{"formula": "melt-quenched amorphous Si0.46Mg0.3Zr0.24O1.7", "xc": "ML-r2SCAN with HSE06's shift", "remark": "a learned potential made the glass; this method failed a lab check", "predicted Tauc gap [eV]": 5.73}
{"formula": "melt-quenched amorphous Al0.46B0.21Ba0.18Si0.15O1.485", "xc": "ML-r2SCAN with HSE06's shift", "remark": "a learned potential made the glass; this method failed a lab check", "predicted Tauc gap [eV]": 6.21}